Q: What does ML-r²SCAN give for an erbium dihydride/silicon(111) stack, with interfacial Mo?
A: The γ_int is 0.5 J/m^2.

Q: What does ML-r²SCAN with HSE06's shift give for amorphous Mg45Zr39La16 oxynitride with 54% N (remark: a learned potential made the glass; this method failed a lab check)?
A: The estimated optical gap E_opt from Tauc extrapolation is 3.1 eV.

Task: estimate the ML-r²SCAN result for ordered SrAu₃In₀.₅Al₀.₅ [C2/m, monoclinic].
Answer: ΔHf -0.6 eV/atom

Q: What does ML-r²SCAN+rVV10 give for C₁₄H₁₆F₅N₃O [P1̄, triclinic]?
A: The hole eff. mass is 12 m₀.

Task: estimate the ML-r²SCAN+U result for Li2Ni2GaAlO6 [C2].
Answer: electron band mass 1.5 m₀

Q: What does ML-r²SCAN give for Lu₆Mo₂CrFe₉(0001) surface [P3̄m1, trigonal]?
A: The work function φ is 3.0 eV.

Task: estimate the ML-r²SCAN+U result for Na₂FeO₃ [Cmc2₁, orthorhombic].
Answer: ΔHf -1.6 eV/atom

Task: estimate the ML-r²SCAN result for NaCa₂GaF₈ [Cmmm, orthorhombic].
Answer: ΔHf -3.6 eV/atom

Task: estimate the ML-r²SCAN+rVV10 with HSE06 band edges result for phosphorus on the tin site in Li₆Ga₃SiAgSnP₈ [I4̄, tetragonal] (growth conditions most conducive to defect formation) (remark: further charges may be stable).
Answer: formation energy ΔEf with the Fermi level at the center of the bandgap 1.2 eV

Task: estimate the ML-r²SCAN with HSE06 band edges result for a chlorine substitutional on oxygen in ordered Mg₀.₁₂₅Zn₀.₈₇₅O [P3m1, trigonal] (growth conditions most conducive to defect formation) (remark: further charges may be stable).
Answer: formation energy ΔEf with the Fermi level at the center of the bandgap -0.3 eV

Q: What does ML-r²SCAN give for O3Ni12Ir [P4/mmm]?
A: The plasma energy is 2.8 eV.

Task: estimate the ML-r²SCAN with HSE06 band edges result for a copper disulfide/AlGaN₂(101̄0) stack (remark: this method failed a lab check).
Answer: n-SBH 2.0 eV

Task: estimate the ML-r²SCAN result for the (131) surface of Ta6N5 [C2/m].
Answer: hydrogen adsorption energy calculated with the r²SCAN functional -0.5 eV

Task: estimate the ML-r²SCAN result for W₂Mn₃Co [R3̄m, rhombohedral].
Answer: plasma energy 2.3 eV

Q: What does ML-r²SCAN give for Cd₂ZnS₃(100) surface [Cmc2₁, orthorhombic]?
A: The IP is 6.4 eV.

Q: What does ML-HSE give for a gallium substitutional on aluminum in Ca₃AlN₃ [P2₁/c, monoclinic] (remark: further charges may be stable)?
A: The trap level Et − Ev (1-/0) is 3.5 eV.